LiSbH2Cl8 (C2/m)
functional: ML-r²SCAN+rVV10 shifted to the HSE06 gap
optical absorption edge at 10 μm⁻¹ (direct transitions only): 4.05 eV

tetragonal GeC (I4/m)
functional: ML-r²SCAN+rVV10 shifted to the HSE06 gap
optical absorption edge at 10 μm⁻¹ (direct transitions only): 3.87 eV

triclinic C15H12MnN6O3 (P-1)
functional: ML-r²SCAN+rVV10 shifted to the HSE06 gap
optical absorption edge at 10 μm⁻¹ (direct transitions only): 4.14 eV

Cs2Tl2CdHgF12 (Imma)
functional: ML-r²SCAN shifted to the HSE06 gap
optical absorption edge at 10 μm⁻¹ (direct transitions only): 5.09 eV

Ge16H24Cl2O8 (P-1)
functional: ML-r²SCAN+rVV10 shifted to the HSE06 gap
optical absorption edge at 10 μm⁻¹ (direct transitions only): 4.07 eV

trigonal BaScLiF6 (P312)
functional: ML-r²SCAN shifted to the HSE06 gap
optical absorption edge at 10 μm⁻¹ (direct transitions only): 9.65 eV

orthorhombic Ni3Ca4O10 (Pbca)
functional: ML-r²SCAN shifted to the HSE06 gap
optical absorption edge at 10 μm⁻¹ (direct transitions only): 2.10 eV

SrAgF6 (C2/m)
functional: ML-r²SCAN shifted to the HSE06 gap
optical absorption edge at 10 μm⁻¹ (direct transitions only): 2.19 eV

MgSi2C2 (R-3m)
functional: ML-r²SCAN shifted to the HSE06 gap
optical absorption edge at 10 μm⁻¹ (direct transitions only): 3.74 eV

monoclinic NiSb3O6 (P2/c)
functional: ML-r²SCAN+U shifted to the HSE06 gap
optical absorption edge at 10 μm⁻¹ (direct transitions only): 3.17 eV

Pb2NaMnO4 (P21/m)
functional: ML-r²SCAN+U shifted to the HSE06 gap
optical absorption edge at 10 μm⁻¹ (direct transitions only): 3.18 eV

triclinic Mn2Zr6Rb12Br30O5 (P-1)
functional: ML-r²SCAN+rVV10 shifted to the HSE06 gap
optical absorption edge at 10 μm⁻¹ (direct transitions only): 4.29 eV

trigonal CuY2KO4 (P-3m1)
functional: ML-r²SCAN shifted to the HSE06 gap
optical absorption edge at 10 μm⁻¹ (direct transitions only): 4.86 eV

orthorhombic MnSr3O4 (P2_12_12)
functional: ML-r²SCAN+U shifted to the HSE06 gap
optical absorption edge at 10 μm⁻¹ (direct transitions only): 4.69 eV

Al2P4O9 (P-1)
functional: ML-r²SCAN shifted to the HSE06 gap
optical absorption edge at 10 μm⁻¹ (direct transitions only): 5.25 eV

La2BiCuS5 (Cmc21)
functional: ML-r²SCAN shifted to the HSE06 gap+SOC
optical absorption edge at 10 μm⁻¹ (direct transitions only): 1.89 eV

monoclinic C13H14N2O4 (P2_1)
functional: ML-r²SCAN+rVV10 shifted to the HSE06 gap
optical absorption edge at 10 μm⁻¹ (direct transitions only): 4.38 eV

trigonal Ni3Zn2Ta2O11 (P3m1)
functional: ML-r²SCAN+U shifted to the HSE06 gap
optical absorption edge at 10 μm⁻¹ (direct transitions only): 1.73 eV

monoclinic ordered Rb1.5Na1.5NpSc2Se6 (C2/m)
functional: ML-r²SCAN+rVV10 shifted to the HSE06 gap
optical absorption edge at 10 μm⁻¹ (direct transitions only): 2.37 eV

triclinic C18H16O6 (P-1)
functional: ML-r²SCAN shifted to the HSE06 gap
optical absorption edge at 10 μm⁻¹ (direct transitions only): 3.63 eV

hexagonal PbHgMg2Br4Cl4 (P6_3/mmc)
functional: ML-r²SCAN shifted to the HSE06 gap+SOC
optical absorption edge at 10 μm⁻¹ (direct transitions only): 3.71 eV

triclinic Zn2Sr2CsSbCl6 (P-1)
functional: ML-r²SCAN+rVV10 shifted to the HSE06 gap
optical absorption edge at 10 μm⁻¹ (direct transitions only): 3.20 eV

monoclinic NiAl2Mn3Rb9O16 (P2_1)
functional: ML-r²SCAN+U shifted to the HSE06 gap
optical absorption edge at 10 μm⁻¹ (direct transitions only): 4.00 eV

rhombohedral La2H4S (R-3m)
functional: ML-r²SCAN shifted to the HSE06 gap
optical absorption edge at 10 μm⁻¹ (direct transitions only): 3.57 eV